Surrogate-model predictions

Crystal  Functional  Remark  Work of separation [J/m²]
cubic SiC$_2$N$_4$(100) covered by tetragonal Co$_2$B(110)  surrogate r²SCAN+rVV10  this method failed a lab check: work of separation  1.17
orthorhombic Y$_3$Ge$_4$(001) covered by hexagonal YB$_2$(11-20)  surrogate r²SCAN+rVV10  -  2.2
cubic ScPt$_3$(110) covered by cubic SrPd$_2$(110)  surrogate r²SCAN+rVV10  -  3.65
anti-ThCr2Si2-type Gd$_2$BiO$_2$(101) covered by cubic Nb$_3$Al$_2$C(110)  surrogate r²SCAN+rVV10  -  1.93
P2/c InTaO4(010) on Cmc21 Si2N2O(110)  surrogate r²SCAN+rVV10  -  2.85
Fm-3m TaC(100) on Fm-3m Co(111)  surrogate r²SCAN+rVV10  -  3.06
half-Heusler YNiSb(110) covered by rock-salt HgPo(100)  surrogate r²SCAN+rVV10  this method failed a lab check: work of separation  1.7
cubic CaTe(100) covered by rock-salt TbAs(100)  surrogate r²SCAN+rVV10  this method failed a lab check: work of separation  0.5